This document contains no calculations or measurements, only machine-learned estimates of what each named method would give. Some random noise has been added.

Density functional theory with ML-predicted r2SCAN puts the segregation energy (negative when the best interface site is more stable than a site inside the semiconductor) for substitutional Te on the Ge site at the boundary between Ge(111) and a film of CuZn (relaxed from COD 9008814) (remark: an idealized interface) at -1.4 eV.
Within the ML-predicted r2SCAN approximation, the bulk-to-interface transfer energy (dopant energy at the best interface site minus that in the semiconductor) for Te on a host lattice site at the Sn/Ge(111) interface (remark: an idealized interface) takes the value about -2.4 eV.
With the ML-predicted r2SCAN functional, the interface segregation energy for the V3Ge/SiGe(110) interface with substitutional S (remark: an idealized interface) works out to -2.5 eV.
Modelling As at a site normally held by Si at the interface of SiGe(110) with an overlayer of Ti2Pd3 (remark: an idealized interface) with ML-predicted r2SCAN, one finds that the bulk-to-interface transfer energy (dopant energy at the best interface site minus that in the semiconductor) is -1.0 eV.
For Si substituting for Ge at the boundary between Ge(001) and a film of YSi (remark: an idealized interface), the interfacial segregation energy at the ML-predicted r2SCAN level of theory is -0.04 eV.
Here the interface segregation energy (lowest-energy interface site minus semiconductor bulk site) for one As atom in place of a host Si atom placed at the LaSn3 (relaxed from COD 5910073)-on-Si(001) interface (remark: an idealized interface) is given by ML-predicted r2SCAN as -1.4 eV.
Note that the ML-predicted r2SCAN interface segregation energy (referenced to the dopant inside the semiconductor, negative if the best interface site attracts it) for substitutional Mg on the Si site at the interface between amorphous Ga0.9Al0.1O1.5 and Si(001) (remark: an idealized interface; a learned potential made the glass) is about -0.43 eV.
Within the ML-predicted r2SCAN approximation, the segregation energy (best interface site versus semiconductor bulk, negative values favour pile-up) for an extra Co atom between lattice sites where La5Si3 meets Ge(001) (remark: an idealized interface) takes the value -2.8 eV.
For the segregation energy (dopant energy at the best interface site minus that inside the semiconductor) of PdGa5 on Si(110) with a single Al interstitial at the interface (remark: an idealized interface), ML-predicted r2SCAN yields about -3.0 eV.
Turning to Mg at a site normally held by Si at the interface of Si(001) with an overlayer of Mo (remark: an idealized interface), the ML-predicted r2SCAN segregation energy (energy change on moving the dopant from inside the semiconductor to its most stable interface site) amounts to -2.3 eV.
Q: What is the ML-predicted r2SCAN interfacial segregation energy for the F interstitial located at the Si(110)/NiAl boundary (remark: an idealized interface)? A: -1.1 eV.
